# Machine-learning estimates for materials that may not exist

boron carbide (B<sub>4</sub>C) (#166), B–C antisite pair, charge: 0 by ML-r²SCAN → E<sub>f</sub> (close antisite pair) -0.12 eV
InGaAs (In content 31.25%)/InGaP (In content 68.75%) heterojunction on a (110) Ge substrate by ML-HSE06 + spin-orbit coupling (remark: this method failed a lab check) → valence band offset ΔE<sub>v</sub> (positive if lower in In<sub>0.6875</sub>Ga<sub>0.3125</sub>P) 0.53 eV